crystal & symmetry & method & m_h* [mₑ] \\
\hline
SrTlV16Co3O26 & P-3m1 & ML-r²SCAN+U & 10 \\